NaSbO$_3$/Sr$_{0.5}$Ca$_{0.5}$Sn$_{0.75}$Ge$_{0.25}$O$_3$ heterojunction on K$_{0.5}$Ag$_{0.5}$TaO$_3$(001) by an ML model of a dielectric-dependent hybrid + spin-orbit coupling (remark: this method failed a lab check) -> valence band offset ΔE$_v$ (positive if lower in Sr$_{0.5}$Ca$_{0.5}$Sn$_{0.75}$Ge$_{0.25}$O$_3$) -0.13 eV
Sr$_{0.5}$Pb$_{0.5}$Hf$_{0.75}$Sn$_{0.25}$O$_3$/BaGe$_{0.75}$Sn$_{0.25}$O$_3$ heterojunction on SrHfO$_3$(001) by an ML model of a dielectric-dependent hybrid + spin-orbit coupling (remark: this method failed a lab check) -> valence band offset ΔE$_v$ (positive if lower in BaSn$_{0.25}$Ge$_{0.75}$O$_3$) 0.59 eV
β-Al1.25In0.5Ga0.25O3/β-Al0.5In0.25Ga1.25O3 on β-Ga2O3(001) by an ML model of a dielectric-dependent hybrid + spin-orbit coupling (remark: this method failed a lab check) -> valence band offset ΔE$_v$ (positive if lower in β-Al$_{0.5}$In$_{0.25}$Ga$_{1.25}$O$_3$) -0.18 eV
CaSnO3/LaScO3 on Ba0.5Sr0.5HfO3(001) by an ML model of a dielectric-dependent hybrid + spin-orbit coupling (remark: this method failed a lab check) -> valence band offset ΔE$_v$ (positive if lower in LaScO$_3$) -0.65 eV
AgSbO$_3$/BaGe$_{0.5}$Sn$_{0.5}$O$_3$ heterojunction on LaGa$_{0.75}$Sc$_{0.25}$O$_3$(001) by an ML model of a dielectric-dependent hybrid + spin-orbit coupling (remark: this method failed a lab check) -> valence band offset ΔE$_v$ (positive if lower in BaSn$_{0.5}$Ge$_{0.5}$O$_3$) 0.74 eV
Y$_{0.5}$La$_{0.5}$InO$_3$/NaSbO$_3$ heterojunction on LaInO$_3$(001) by an ML model of a dielectric-dependent hybrid + spin-orbit coupling (remark: this method failed a lab check) -> valence band offset ΔE$_v$ (positive if lower in NaSbO$_3$) 0.42 eV
SrHf0.25Ti0.75O3/KTaO3 on Ba0.5Pb0.5TiO3(001) by an ML model of a dielectric-dependent hybrid + spin-orbit coupling (remark: this method failed a lab check) -> valence band offset ΔE$_v$ (positive if lower in KTaO$_3$) 0.21 eV
PbZrO$_3$/BaSn$_{0.25}$Hf$_{0.75}$O$_3$ heterojunction on SrTiO$_3$(001) by an ML model of a dielectric-dependent hybrid + spin-orbit coupling (remark: this method failed a lab check) -> valence band offset ΔE$_v$ (positive if lower in BaHf$_{0.75}$Sn$_{0.25}$O$_3$) 1.34 eV